Surrogate-model predictions

Within ML-estimated r²SCAN+rVV10, a hexagonal Dy(101̄0)/orthorhombic SrZnO₂(001) junction (remark: this method failed a lab check: work of separation) is found to have a work of separation of 2.6 J/m2.